Approximate values from a learned model for real and hypothetical materials (not first-principles results):

Formula; Functional; Remark; Effective work function (EWF) [eV]
crystalline HfTiN2/a-ZrO2; ML-DFT-r2SCAN; "a learned potential made the glass; this method failed a lab check"; 3.54
crystalline Zr3YC4/a-Al2O3, with 7 O/nm² at the interface; ML-DFT-r2SCAN; "a learned potential made the glass; this method failed a lab check"; 4.27
Sr3Mn/a-SiO2; ML-DFT-r2SCAN; "a learned potential made the glass; this method failed a lab check"; 2.91
ReSc/a-ZrO2, with 4.5 O/nm² at the interface; ML-DFT-r2SCAN; "a learned potential made the glass; this method failed a lab check"; 3.51
crystalline Ni3Mo on amorphous HfO2 with 4.5 O/nm² between them; ML-DFT-r2SCAN; "a learned potential made the glass; this method failed a lab check"; 4.86
Ti3Be/a-SiO2; ML-DFT-r2SCAN; "a learned potential made the glass; this method failed a lab check"; 3.74
crystalline NbAlN2/a-HfO2; ML-DFT-r2SCAN; "a learned potential made the glass; this method failed a lab check"; 3.92
Hf3Mo/a-ZrO2; ML-DFT-r2SCAN; "a learned potential made the glass; this method failed a lab check"; 3.70
Lu3Hf/a-Al2O3; ML-DFT-r2SCAN; "a learned potential made the glass; this method failed a lab check"; 3.41
RhZr/a-ZrO2, with 7 O/nm² at the interface; ML-DFT-r2SCAN; "a learned potential made the glass; this method failed a lab check"; 3.87
largely disordered LaY/a-ZrO2, with 4.5 O/nm² at the interface; ML-DFT-r2SCAN; "a learned potential made the glass; this method failed a lab check"; 3.47
AlW/a-SiO2; ML-DFT-r2SCAN; "a learned potential made the glass; this method failed a lab check"; 3.98